# Output of a DFT surrogate for materials that may not exist (not simulated directly)

Q: What does ML-r2SCAN+rVV10 give for melt-quenched amorphous silicon-oxygen (70 at.% Si and 30 at.% O, mass density 2.327 g cm⁻³) (remark: a learned potential made the glass)?
A: The modulus of elasticity is 106 GPa.

Task: estimate the ML-DFT (r2SCAN) result for rubidium aluminate (Pbca, No. 61).
Answer: electronic contribution to the dielectric constant 2.71

Q: What does ML-DFT (r2SCAN) give for the hafnium nitride (100) surface (Fm-3m, No. 225)?
A: The surface energy per unit area is 1.66 J/m2.

Q: What does ML-r2SCAN+rVV10 give for Ba2AgGa (R3m, No. 160)?
A: The bulk modulus B is 15.3 GPa.

Task: estimate the ML-DFT (r2SCAN) result for a neutral Ta vacancy in MgTaSe3 (C2/m, No. 12) (Ta-rich chemical potentials).
Answer: E_form 1.97 eV

Task: estimate the ML-DFT (r2SCAN) result for Ti4Ag2CN (R-3m, No. 166).
Answer: plasma frequency 2.95 eV

Task: estimate the ML model of a learned potential result for amorphous Si59Ti41 oxide.
Answer: density (d) 2.75 g/cc

Task: estimate the ML-r2SCAN+rVV10 result for NaCuNpTe3 (Cmcm, No. 63).
Answer: estimated E_g 0.55 eV

Q: What does ML-DFT (r2SCAN) give for the As_Mg + Mg_As antisite pair in Mg3As (Cmcm, No. 63) (charge: 0)?
A: The ΔE for site exchange of a nearby atom pair is 2.42 eV.

Task: estimate the ML-HSE06 + SOC result for the GaAs0.3125Sb0.6875/Al0.1875Ga0.8125Sb interface grown on InAs(001) (remark: this method failed a lab check).
Answer: conduction band discontinuity ΔE_c (positive if higher in Al0.1875Ga0.8125Sb) 0.48 eV

Q: What does ML-r2SCAN with HSE06 band edges give for the K self-interstitial in KScO2 (R-3m, No. 166) (remark: further charges may be stable)?
A: The donor level (+1/0) above E_v is 5.37 eV.

Q: What does ML-DFT (r2SCAN) give for La2CoTe (P31m)?
A: The bulk modulus B is 49.4 GPa.

Q: What does ML-r2SCAN+rVV10 give for a HfZrO4(001) (P21) [ferroelectric hafnia (100)]/YRh2(110) (Fd-3m) junction (remark: this method failed a lab check)?
A: The W_sep is 2.50 J/m2.

Task: estimate the ML-DFT (r2SCAN) result for Ge and Ti on each other's sites in Ti5Ge4 (Pnma) (charge: 0).
Answer: ΔE for site exchange of a nearby atom pair 4.02 eV

Q: What does ML-hybrid DFT (HSE06) give for the ordered Ga0.5Al0.5BS3 (01-12) surface (R-3, No. 148) (from the bulk band edges)?
A: The valence band maximum below the vacuum level is 7.33 eV.

Task: estimate the ML-DFT (r2SCAN) result for MgHf3N (Pm-3m).
Answer: shear modulus μ 77 GPa